1. tetragonal Mg2SnSiP4 (space group I-4, tetragonal), P vacancy: ML-hybrid DFT (HSE06) (remark: further charges may be stable) transition level above valence band (0/-1) 1.6 eV
2. tetragonal Mg8As5Cl (space group I-4, tetragonal): ML-r2SCAN+rVV10 mean electron mass 0.23 m_e